Surrogate-model predictions (not first-principles results).

trigonal HfS2 (0001) covered by cubic Cu (111); ML-r2SCAN+rVV10 (remark: this method failed a lab check); work of separation 0.90 J/m²
P4/mmm BaNb4O6(001) on R-3m Bi2Te3(0001); ML-r2SCAN+rVV10 (remark: this method failed a lab check); work of separation 0.69 J/m²
cubic PbSe (110) covered by tetragonal CsAuCl3 (112), lattice match 3; ML-r2SCAN+rVV10 (remark: this method failed a lab check); work of separation 0.43 J/m²
TiSi2 (111) [Fddd] covered by tetragonal TlInTe2 (100); ML-r2SCAN+rVV10 (remark: this method failed a lab check); work of separation 0.59 J/m²
I-42d AgGaSe2(110) on F-43m SiC(100), fit 2; ML-r2SCAN+rVV10 (remark: this method failed a lab check); work of separation 2.58 J/m²
tetragonal AlGaAs2 (112) [zincblende (110)] covered by monoclinic NbAs2 (20-1); ML-r2SCAN+rVV10 (remark: this method failed a lab check); work of separation 1.07 J/m²
cubic PtP2 (100) covered by tetragonal RuO2 (110); ML-r2SCAN+rVV10 (remark: this method failed a lab check); work of separation 2.21 J/m²
P42/nmc HfO2(001) on F-43m GaP(100), fit 2; ML-r2SCAN+rVV10 (remark: this method failed a lab check); work of separation 0.97 J/m²
tetragonal CaHCl (001) covered by hexagonal Ru (10-11); ML-r2SCAN+rVV10 (remark: this method failed a lab check); work of separation 0.67 J/m²
cubic Ti3InN (100) covered by cubic TbMg (110); ML-r2SCAN+rVV10 (remark: this method failed a lab check); work of separation 2.41 J/m²
cubic Si (100) covered by tetragonal Si3Ge (110) [diamond structure (100)], lattice match 2; ML-r2SCAN+rVV10 (remark: this method failed a lab check); work of separation 2.37 J/m²
cubic LiZnP (110) covered by cubic Na2O (111); ML-r2SCAN+rVV10 (remark: this method failed a lab check); work of separation 0.69 J/m²
monoclinic Lu2Si2O7 (010) covered by hexagonal HfB2 (11-20), lattice match 3; ML-r2SCAN+rVV10 (remark: this method failed a lab check); work of separation 2.08 J/m²
hexagonal TaSi2 (10-11) covered by cubic SrF2 (111); ML-r2SCAN+rVV10 (remark: this method failed a lab check); work of separation 0.68 J/m²
orthorhombic CdP2 (110) covered by hexagonal Zn (10-10), lattice match 2; ML-r2SCAN+rVV10 (remark: this method failed a lab check); work of separation 0.86 J/m²
cubic BaTe (100) covered by tetragonal In (110); ML-r2SCAN+rVV10 (remark: this method failed a lab check); work of separation 0.49 J/m²
W (100) [Im-3m] covered by tetragonal HfSiS (001), lattice match 3; ML-r2SCAN+rVV10 (remark: this method failed a lab check); work of separation 2.49 J/m²
cubic Li2Se (111) covered by cubic Pt (111); ML-r2SCAN+rVV10 (remark: this method failed a lab check); work of separation 1.04 J/m²
orthorhombic Si2N2O (010) covered by tetragonal AlInAs2 (100) [zincblende (110)], lattice match 2; ML-r2SCAN+rVV10 (remark: this method failed a lab check); work of separation 1.50 J/m²
Pnma Sr2Sn(100) on F-43m TbNiSb(110); ML-r2SCAN+rVV10 (remark: this method failed a lab check); work of separation 1.29 J/m²
cubic CaS (100) covered by orthorhombic CuSbS2 (001); ML-r2SCAN+rVV10 (remark: this method failed a lab check); work of separation 0.51 J/m²
Fd-3m PrMg2(111) on Pm-3m TiIr3(110); ML-r2SCAN+rVV10 (remark: this method failed a lab check); work of separation 4.11 J/m²
rhombohedral RbLaO2 (0001) covered by cubic VRh3 (111); ML-r2SCAN+rVV10 (remark: this method failed a lab check); work of separation 0.48 J/m²
hexagonal Ti2GaC (0001) covered by cubic BaSnO3 (110); ML-r2SCAN+rVV10 (remark: this method failed a lab check); work of separation 4.60 J/m²